Machine-learning estimates for materials that may not exist:

Task: estimate the ML-r²SCAN and HSE06 result for LaMgSbO (No. 129).
Answer: electronic polarisability 15.8 Å³ per formula unit

Q: What does ML-r²SCAN and HSE06 give for CuNbO3F (No. 2)?
A: The refractive index is 1.97.

Q: What does ML-DFT (r2SCAN) give for NiMg2Rh2 (No. 139)?
A: The interband ε2 (2 eV) is 19.1.

Q: What does ML-DFT (r2SCAN) give for MgRhAu4 (I4/mcm) (remark: probably metallic, and in good metals electrons carry most of the heat)?
A: The minimum lattice thermal conductivity is 0.587 W/(m K).

Task: estimate the ML-DFT (r2SCAN) result for ScLaRh4Si4 (No. 123).
Answer: resistivity times mean free path along best axis 13.4 ×10⁻¹⁶ Ω m²

Task: estimate the ML-DFT (r2SCAN) result for Mn2CoAuC (P4/mmm).
Answer: interband ε2 (2 eV) 18.3

Task: estimate the ML-r²SCAN+rVV10 result for K2PuSbS4 (No. 10).
Answer: highest phonon frequency 287 cm-1

Q: What does ML-hybrid DFT (HSE06) give for lithium incorporated on the zinc sublattice in ZnAlAsS (No. 160) (remark: further charges may be stable)?
A: The transition level below conduction band (0/-1) is 2.16 eV.

Task: estimate the ML-DFT (r2SCAN) result for ScNi3Sn9 (No. 12).
Answer: reflectance (650 nm) 66.2 %

Q: What does ML-DFT (r2SCAN) give for Mg3(NbO4)2 (No. 82)?
A: The electron mass (in the ab plane) is 4.1 m_e.

Q: What does ML-DFT (r2SCAN) give for SrYZr2O5N (No. 1)?
A: The density is 5.57 g/cm³.

Task: estimate the ML-DFT (r2SCAN) result for La2AgAu4Hf3 (P-4m2).
Answer: absorption of a small sphere in water (400 to 700 nm) 21.7 μm²/μm³

Task: estimate the ML-DFT (r2SCAN) result for NiAl6ThO12 (P-1).
Answer: lead of parallel spins over the best other order -1 meV per magnetic atom

Q: What does ML-DFT (r2SCAN) give for Sr7La7Rh12 (I4mm)?
A: The interband ε2 (1.5 eV) is 21.1.

Q: What does ML-DFT (r2SCAN) give for Y2ZnAl3 (No. 69)?
A: The least unscreened plasma energy over polarisations is 3.87 eV.

Q: What does ML-r²SCAN+rVV10 shifted to the HSE06 gap give for BaZn3Cd3HgSe8 (No. 11)?
A: The efficiency of an ideal solar cell 0.5 μm thick by direct absorption is 23.1 %.